crystal  theory  unrelaxed separation energy per unit area [J/m2]
monolayer BiOI/VTe₂  ML-r2SCAN+rVV10  0.23